Surrogate-model predictions for materials that may not exist (not first-principles results)

amorphous Ga64Ti20Ni16 oxynitride with 41% N
functional: ML-r2SCAN+rVV10
remark: a learned potential made the glass
avg. bond length: 1.976 Å

amorphous (Al2O3)0.639(SrO)0.361
functional: ML-r2SCAN+rVV10
remark: a learned potential made the glass
avg. bond length: 2.043 Å

amorphous Al68Si32 oxynitride with 19% N
functional: ML-r2SCAN+rVV10
remark: a learned potential made the glass
avg. bond length: 1.777 Å

amorphous (Ta2O5)0.414(Bi2O3)0.19(TiO2)0.276(La2O3)0.121
functional: ML-r2SCAN+rVV10
remark: a learned potential made the glass
avg. bond length: 2.141 Å

amorphous Sb27As11Se33Te29
functional: ML-r2SCAN+rVV10
remark: a learned potential made the glass
avg. bond length: 2.701 Å

amorphous Na57B23Y20 oxide
functional: ML-r2SCAN+rVV10
remark: a learned potential made the glass
avg. bond length: 2.237 Å

amorphous Co48B34Fe18
functional: ML-r²SCAN
remark: a learned potential made the glass
avg. bond length: 2.344 Å

amorphous (In2O3)0.488(SiO2)0.45(Lu2O3)0.062
functional: ML-r2SCAN+rVV10
remark: a learned potential made the glass
avg. bond length: 2.046 Å